Estimated by a model fitted to DFT

| crystal | theory | remark | work of separation [J/m^2] |
|---|---|---|---|
| cubic GaAs(110) on tetragonal Sr₂TiO₄(001) | ML-predicted r²SCAN+rVV10 | - | 0.5 |
| orthorhombic Zr₂Se(010) on rhombohedral KDyS₂(0001) | ML-predicted r²SCAN+rVV10 | this method failed a lab check: work of separation | 0.33 |
| CuPd(110) on YAlO3(100) (orthorhombic perovskite structure) | ML-predicted r²SCAN+rVV10 | this method failed a lab check: a work of adhesion's change between two substrates | 1.33 |
| orthorhombic ZrO₂(100) on cubic Y₂Ti₂O₇(100) | ML-predicted r²SCAN+rVV10 | - | 1.72 |
| Fm-3m Ag(111) on P6/mmm NbB2(10-11) | ML-predicted r²SCAN+rVV10 | - | 2.05 |
| tetragonal In(101) on tetragonal NbAs(001) | ML-predicted r²SCAN+rVV10 | - | 2.91 |
| Fm-3m Cu(110) on Pnma SrGd2O4(001) | ML-predicted r²SCAN+rVV10 | this method failed a lab check: work of separation | 1.09 |
| P63/mmc Zr(0001) on P63/mcm Zr5Si3(10-10) | ML-predicted r²SCAN+rVV10 | - | 3.73 |
| P4/mmm PdHg(111) on Fm-3m InTe(111) | ML-predicted r²SCAN+rVV10 | - | 1.73 |
| tetragonal V₃B₂(201) on tetragonal NbIr(101) | ML-predicted r²SCAN+rVV10 | - | 5.09 |
| cubic V(100) on cubic NaF(100) | ML-predicted r²SCAN+rVV10 | this method failed a lab check: work of separation | 0.36 |
| cubic NiMnSb(100) on cubic Ti₃AlC(111) | ML-predicted r²SCAN+rVV10 | - | 3.6 |